# Machine-learning estimates (not first-principles results)

ML-hybrid DFT (HSE06) run on Np2Rb2S5 (#64) finished: predicted energy band gap = 1.5 eV
ML-DFT (r2SCAN) run on Ag2AlGaO4 (#60), (310) facet, from the bulk band edges finished: ionization energy = 5.6 eV
an ML model of the study of adsorption in HSE06+D4 (starting from r²SCAN's structures) run on Na2O8RhScTi2 (#19), (010) facet finished: adsorption energy E_ads of NH3 calculated using HSE06 with the D4 dispersion correction = -1.7 eV
ML-DFT (r2SCAN) run on FeMo (#166), (0001) facet finished: vacuum work function = 4.3 eV
ML-rev-vdW-DF2 run on CaMo4N5W (#129) finished: ΔHf = -0.7 eV/atom
ML-DFT (r2SCAN) run on RaSi4Zr2 (#70) finished: ΔHf = -0.6 eV/atom
ML-DFT (r2SCAN) run on Cr2RuSi3 (#123) finished: bulk elastic modulus = 199 GPa
ML-r²SCAN+rVV10 run on monoclinic HgCdO2 (11-1)/cubic CoAl2O4 (100) (remark: this method failed a lab check) finished: work of separation = 1.8 J/m^2
ML-DFT (r2SCAN) run on Sr2Sc2O5 (P4/mmm) finished: hole effective mass mh* = 1.3 m0
ML-DFT (r2SCAN) run on AgF5Na4 (#71), (010) facet finished: ionization energy = 4.8 eV
ML-DFT (r2SCAN) run on amorphous Ti52W31B17 (remark: a learned potential made the glass) finished: formation energy E_f = 0.0 eV/atom
ML-r²SCAN with HSE06 band edges run on YZn3 on Si (110) (remark: this method failed a lab check) finished: Schottky barrier Φn = 0.4 eV
ML-r²SCAN+rVV10 with HSE06 band edges run on rhombohedral Y2C (10-14) on a cubic CdSe (110) substrate (remark: this method failed a lab check) finished: Schottky barrier Φn = -0.3 eV
ML-hybrid DFT (HSE06) run on SrCa(CO3)2 (Pmc21), I on O's site (remark: further charges may be stable) finished: trap level Et − Ev (1+/0) = 3.8 eV
ML-DFT (r2SCAN) run on LaCu12SiNi2 (I4/mmm) finished: bulk elastic modulus = 144 GPa
ML-RPBE run on ordered Cd0.25Zn0.75Te (#31), (230) facet finished: Ead of O using RPBE = 1.8 eV
ML-DFT (r2SCAN) run on As2CaRh2 (#139), (101) facet finished: surface energy = 0.8 J/m^2
ML-hybrid DFT (HSE06) run on Ca2FN (#166) finished: predicted energy band gap = 3.1 eV
ML-r²SCAN+rVV10 with HSE06 band edges run on monolayer PtSe2 contacted by RuAl (110) (remark: this method failed a lab check) finished: Schottky barrier Φn = 1.1 eV
ML-r²SCAN+rVV10 run on orthorhombic HfSi (210)/B2 NdHg (100) (remark: this method failed a lab check) finished: work of separation = 2.4 J/m^2
an ML model of a dielectric-dependent hybrid with spin–orbit coupling run on BiSc0.5In0.5O3–Sr0.5Ca0.5ZrO3 heterointerface, coherently strained to (001)-oriented YAl0.25Lu0.75O3 (remark: this method failed a lab check) finished: barrier height for electrons going from BiSc0.5In0.5O3 to Sr0.5Ca0.5ZrO3 = 1.2 eV
ML-r²SCAN+rVV10 run on a-Si0.72B0.21H0.07 (density 2.329 g/cm³) (remark: a learned potential made the glass) finished: Young's modulus (Y) = 123 GPa
ML-r²SCAN+rVV10 run on half-Heusler ThNiSn (110)/orthorhombic Zn2SnO4 (100) [spinel (110)] (remark: this method failed a lab check) finished: work of separation = 2.6 J/m^2
ML-r²SCAN+rVV10 run on a-Nb2O5-ZrO2-HfO2 (molar ratio 30.7:40.5:28.8) (remark: a learned potential made the glass) finished: Young's modulus (Y) = 105 GPa
ML-r²SCAN+rVV10 run on Ca2CdHgS4 (#166) finished: hole effective mass mh* = 1.1 m0
an ML model of a learned potential run on a-Al0.7Si0.23Y0.07O0.86N0.5 finished: specific mass = 3.1 g/cm3
ML-DFT (r2SCAN) run on CuIn5Mg (#123) finished: plasma frequency = 7.7 eV
ML-DFT (r2SCAN) run on Ru3Sb2Zr2 (#160) finished: elastic shear modulus = 92 GPa
ML-DFT (r2SCAN) run on AcBiGeO5 (#15) finished: ΔHf = -2.3 eV/atom
ML-DFT (r2SCAN) run on B6Co21Sc2 (#2) finished: elastic shear modulus = 90 GPa
ML-r²SCAN+rVV10 run on HgI4Na4 (#87) finished: hole effective mass mh* = 2.7 m0
ML-DFT (r2SCAN) run on Fe49Rh7TaV7 (#12) finished: mean linear CTE at 300 K = 10 ×10⁻⁶ K⁻¹